Estimated by a model fitted to DFT

ML-r²SCAN+rVV10 run on cubic copper tantalum sulfide (110) on a rhombohedral NaInS2 (10-14) substrate finished: work of separation = 0.67 J/m^2
ML-r²SCAN+rVV10 run on hexagonal ruthenium (10-10) on a C15 NdMg2 (110) substrate finished: work of separation = 3.69 J/m^2
ML-r²SCAN+rVV10 run on I4/mcm Hf2Si(001) on I4/mmm Ba2ZrO4(001) (remark: this method failed a lab check: work of separation) finished: work of separation = 1.41 J/m^2
ML-r²SCAN+rVV10 run on Nb(110) on Mo2B(101) (CuAl2 structure) (remark: this method has passed no lab check, and failed one on pairs that react) finished: work of separation = 4.96 J/m^2
ML-r²SCAN+rVV10 run on orthorhombic YGe (001) on a rhombohedral bismuth selenide (0001) substrate (remark: this method failed a lab check: work of separation) finished: work of separation = 0.83 J/m^2
ML-r²SCAN+rVV10 run on A15 trichromium silicide (110) on a fluorite-type PtIn2 (110) substrate finished: work of separation = 3.49 J/m^2
ML-r²SCAN+rVV10 run on orthorhombic ZrPtGe (100) on a perovskite neodymium scandate (101) substrate (remark: this method failed a lab check: work of separation) finished: work of separation = 2.43 J/m^2
ML-r²SCAN+rVV10 run on I4/mcm Mo2B(101) on P-3m1 Ni2In3(0001) finished: work of separation = 2.88 J/m^2